Approximate values from a learned model.

[ML-r²SCAN] In2O6U (Aea2), V(O)^0 defect, O-rich: formation enthalpy = 3.27 eV
[ML-r²SCAN] Co4Sc3Si4 (Immm), V(Sc)^0 defect, Sc-rich: formation enthalpy = 4.00 eV
[ML-r²SCAN] Ca2LaSi4Zn4 (Immm), V(La)^0 defect, La-rich: formation enthalpy = 4.18 eV
[ML-r2SCAN+rVV10] Al2SbTe (P-3m1), V(Te)^0 defect, Te-rich: formation enthalpy = 3.49 eV
[ML-r²SCAN] GeLi2PbSe4 (I-42m), V(Se)^0 defect, Se-rich: formation enthalpy = 1.75 eV
[ML-r²SCAN] CoCuSn4 (P4/mmm), V(Cu)^0 defect, Cu-rich: formation enthalpy = 0.18 eV
[ML-r²SCAN] Mo5RhSi3 (P6_3/mcm), V(Si)^0 defect, Si-rich: formation enthalpy = 2.69 eV
[ML-r²SCAN] B12Ba7Co12 (R-3m), V(B)^0 defect, B-rich: formation enthalpy = 2.18 eV
[ML-r²SCAN] Ca2Eu2RuSi2 (Immm), V(Ca)^0 defect, Ca-rich: formation enthalpy = 1.64 eV
[ML-r2SCAN+U] CoP5WO16 (C2/m), neutral O vacancy, O-rich: formation enthalpy = 3.75 eV
[ML-r2SCAN+rVV10] As7In8N (F-43m), V(As)^0 defect, As-rich: formation enthalpy = 1.54 eV
[ML-r²SCAN] In2LaMn (Cmcm), V(Mn)^0 defect, Mn-rich: formation enthalpy = 0.55 eV